* Rb3Ag2GaS4 (space group P21/c): ML-r²SCAN+rVV10 hole effective mass 2.93 m_0
* Pb7TeO13 (space group R3m): ML-r2SCAN hole effective mass 4.1 m_0